Task: estimate the ML-r2SCAN+rVV10 result for monoclinic Sn2Y6PSe3 in C2/m, No. 12.
Answer: visible light transmittance of a 10 nm film 43.4 %

Q: What does ML-r2SCAN give for tetragonal IrAl2Mg2YO in P4/mmm, No. 123?
A: The visible light transmittance of a 10 nm film is 33.5 %.